Machine-learning estimates, not calculations

Within surrogate HSE06, the Ge_C-In_Si pair in 4H-SiC is found to have a binding energy for Ge_C(0) + In_Si(-1) → Ge_C–In_Si(-1) of -0.41 eV. Within ML-estimated HSE06, the N_O-Li_i pair in α-Al2O3 (remark: shallow levels aren't counted) is found to have a thermodynamic charge transition level (0/-2) from the valence band of 8.06 eV. Within surrogate HSE06, the W_Hf substitutional defect with the Se-on-O substitution as its nearest neighbour in monoclinic HfO2 in P21/c (remark: shallow levels aren't counted) is found to have a transition level below conduction band (0/-1) of 1.13 eV. Within ML-HSE06, Ga on the Sb site next to an extra, interstitial Na atom in GaSb-I is found to have a neutral-state association energy of 1.11 eV. Within estimated HSE06, F on N's site next to Mo on Ga's site in wurtzite GaN in P63mc (remark: shallow levels aren't counted) is found to have a +1/0 level relative to the VBM of 2.53 eV. Re(Sn) diffusing via V(Sn), q = -3 in rutile SnO2 was studied in ML-estimated HSE06, where its rate-limiting migration barrier equals 3.8 eV. Within estimated HSE06, Sn at a Si site beside As on the N site in β-Si3N4 in P63/m is found to have an energy released by the reaction As_N(0) + Sn_Si(-2) → As_N–Sn_Si(-2) of 0.68 eV. A Na atom at an interstitial site beside Al on the Hf site in HfZrO4 in Pc (an ordered alloy) was studied in ML-estimated HSE06, where its association energy for Al_Hf(-1) + Na_i(+1) → Al_Hf–Na_i(0) equals 0.89 eV. Within estimated HSE06, a complex of B at a Si site and Hf at a Si site in α-quartz SiO2 in P3221 is found to have an energy lowering upon pairing, B_Si(-1) + Hf_Si(0) → B_Si–Hf_Si(-1) of 0.31 eV. One Sc atom in place of a host W atom directly beside substitutional B on the W site in bulk 2H-WSe2 was studied in ML-predicted HSE06, where its energy gain upon B_W(0) + Sc_W(0) → B_W–Sc_W(0) equals 1.12 eV. P in place of one O atom paired with a vacant Ga site in InGaZnO4 in P2/m (an ordered alloy) was studied in ML-HSE06, where its complex binding energy with E_F at the valence band's top equals 5.89 eV. Within estimated HSE06, a carbon interstitial paired with interstitial hydrogen in bixbyite In2O3 is found to have a binding energy for E_F pinned at the host's own trapped hole's level of -1.04 eV. Si occupying one Cd site in the first coordination shell of a single Te interstitial in zinc-blende CdTe was studied in ML-HSE06 (remark: shallow levels aren't counted), where its transition level above valence band (+2/0) equals 1.09 eV. Within surrogate HSE06, the 1NN complex of Ti substituting for Zn with C substituting for Se in zinc-blende ZnSe in F-43m is found to have a binding energy of the neutral pair of 2.94 eV. F_O–V_O pair, q = +3 in rutile TiO2 was studied in ML-r2SCAN, where its migration energy equals 0.94 eV. Ti on Zr's site next to Ti on Zr's site in monoclinic ZrO2 was studied in ML-HSE06 (remark: shallow levels aren't counted), where its transition level above valence band (-1/-2) equals 3.96 eV. Within ML-estimated HSE06, a nearest-neighbor pair of an extra, interstitial chlorine atom and a Mg_C substitution in diamond is found to have a pair binding energy at total charge 0 of 4.13 eV. Within ML-predicted HSE06, the first-neighbour pair formed by the Hf_Mg substitutional defect and the Hf-on-Mg substitution in MgO in Fm-3m (remark: shallow levels aren't counted) is found to have a ε(0/-1) above the valence band maximum of 6.44 eV. A nearest-neighbor pair of substitutional sulfur on the silicon sublattice and palladium in place of one germanium atom in SiGe, ordered as zinc blende (the real alloy is random) was studied in ML-estimated HSE06 (remark: shallow levels aren't counted), where its thermodynamic +1/0 level above the valence band equals 0.21 eV. In on Ge's site next to Te on O's site in alpha-quartz GeO2 in P3121 was studied in ML-predicted HSE06, where its pair binding energy at total charge +2 equals 2.99 eV. Within surrogate HSE06, the H_i-O_i pair in wurtzite AlN is found to have a pair binding energy (H_i(-1) + O_i(-2) → H_i–O_i(-3)) of -0.67 eV. W on Ga's site next to interstitial Ga in β-Ga2O3 in C2/m was studied in ML-predicted HSE06 (remark: shallow levels aren't counted), where its 0/-1 charge-state transition energy above the VBM equals 4.11 eV. Substitutional Sb on the B site and one Ti atom in place of a host B atom side by side in zinc-blende BAs was studied in ML-HSE06, where its reaction energy gain for Sb_B(0) + Ti_B(0) → Sb_B–Ti_B(0) equals 0.26 eV. The 0 state of Ti on the Be site paired with a Be vacancy in BeO (wurtzite) was studied in surrogate HSE06, where its long-range migration barrier equals 2.39 eV.